Machine-learning estimates, not calculations

crystal	theory	remark	work of separation [J/m²]
hexagonal WC (10-11) deposited on cubic Si (100)	estimated r²SCAN+rVV10	this method failed a lab check: work of separation	3.53
cubic Sr3SnO (100) deposited on cubic MgS (100)	estimated r²SCAN+rVV10	this method failed a lab check: work of separation	1.13
cubic TiC (100) deposited on tetragonal V5Si3 (110)	estimated r²SCAN+rVV10	-	3.51
WC-type MoP (10-10) deposited on monoclinic CuNbO3 (110)	estimated r²SCAN+rVV10	this method failed a lab check: work of separation	1.2
P63/mmc NbSe2(0001) on Pm-3m MgPd(111)	estimated r²SCAN+rVV10	-	1.5
trigonal Ac2O3 (01-11) deposited on rhombohedral Al2O3 (01-12)	estimated r²SCAN+rVV10	-	1.57
cubic NdB6 (111) deposited on orthorhombic Ni3B (010)	estimated r²SCAN+rVV10	-	3.58
rock-salt KI (100) deposited on orthorhombic Na2PtO2 (010)	estimated r²SCAN+rVV10	-	0.48
C15 NdPt2 (100) deposited on cubic ZnS (100)	estimated r²SCAN+rVV10	this method failed a lab check: work of separation	2.37
cubic GaP (100) deposited on tetragonal Sr2TiO4 (001)	estimated r²SCAN+rVV10	-	1.22
Cmcm ZrSi2(010) on P3112 V6C5(0001)	estimated r²SCAN+rVV10	-	4.5
P63/mmc Hf(0001) on R-3m SrCN2(01-12)	estimated r²SCAN+rVV10	this method failed a lab check: work of separation	1.33
β′-NbRu (111) deposited on hexagonal ZrB2 (10-11)	estimated r²SCAN+rVV10	-	4.09
orthorhombic BaMgF4 (010) deposited on orthorhombic Sr2Ta2O7 (010)	estimated r²SCAN+rVV10	-	1.1
Ir (111)/Al2O3 (11−20) (corundum type)	estimated r²SCAN+rVV10	this method failed a lab check: a work of adhesion's change between two substrates	1.29
hexagonal PtSb (10-10) deposited on cubic LaS (100)	estimated r²SCAN+rVV10	-	1.48
C15 YPt2 (110) deposited on cubic Bi2Sn2O7 (110)	estimated r²SCAN+rVV10	this method failed a lab check: work of separation	2.12
pyrite-type PdSb2 (111) deposited on cubic MgAu (111)	estimated r²SCAN+rVV10	-	2.49
hexagonal Cr2AlC (0001) deposited on orthorhombic CuTe (001)	estimated r²SCAN+rVV10	-	2.27
tetragonal SnO2 (100) deposited on trigonal SnSe2 (0001)	estimated r²SCAN+rVV10	-	0.29
cubic Mo3Si (111) deposited on TiSi2 (010) (Cmcm)	estimated r²SCAN+rVV10	-	4.43
cubic HoTe (100) deposited on orthorhombic Cu2GeTe3 (010)	estimated r²SCAN+rVV10	-	0.81
AuCu3-type TmIn3 (100) deposited on tetragonal Hf2Si (001)	estimated r²SCAN+rVV10	-	3.14
trigonal Ge2Sb2Te5 (0001) deposited on monoclinic ScTaO4 (010)	estimated r²SCAN+rVV10	-	0.33
rhombohedral MoB2 (10-14) deposited on AlB2-type YSi2 (10-11)	estimated r²SCAN+rVV10	-	2.42
Cd (0001)/Ti-terminated 211 MAX-type Ti2GaC (0001)	estimated r²SCAN+rVV10	this method has passed no lab check, and failed one on pairs that react	3.12
I41md NbP(101) on Cmcm VB(111)	estimated r²SCAN+rVV10	-	3.98
tetragonal V3B2 (100) deposited on cubic ZnS (110)	estimated r²SCAN+rVV10	this method failed a lab check: work of separation	2.25
cubic TiN (100) deposited on rhombohedral LiPb (11-20)	estimated r²SCAN+rVV10	-	0.94
cubic Ir (110) deposited on hexagonal MoS2 (0001)	estimated r²SCAN+rVV10	this method failed a lab check: work of separation	2.04
cubic LiZn (110) deposited on hexagonal BN (0001)	estimated r²SCAN+rVV10	this method failed a lab check: work of separation	0.32
Pnnm In4Se3(010) on P4/nmm LaOCl(001)	estimated r²SCAN+rVV10	-	0.27